* Hg0.6875Zn0.3125S0.0625Te0.9375/Cd0.6875Mg0.3125Se0.1875Te0.8125 heterostructure (substrate: CdTe(001)): ML-HSE06 with spin–orbit coupling (remark: this method failed a lab check) VBO (Hg0.6875Zn0.3125S0.0625Te0.9375 − Cd0.6875Mg0.3125Se0.1875Te0.8125) 0.58 eV
* CaWO4 (112)–Ir (001) interface: ML-r2SCAN+rVV10 with HSE06 band edges electron barrier height 1.94 eV